Neural-network predictions (not simulated directly).

1. tricalcium silicate (P6_3mc): ML-DFT (r2SCAN) high-frequency dielectric constant 3.05
2. RbReF6 (R-3m): ML-hybrid DFT (HSE06) high-frequency dielectric constant 2.10
3. Ac2U2O9 (P-1): ML-hybrid DFT (HSE06) high-frequency dielectric constant 4.10
4. ZnB2Se2S2 (C2): ML-DFT (r2SCAN) r2SCAN electronic dielectric constant 6.70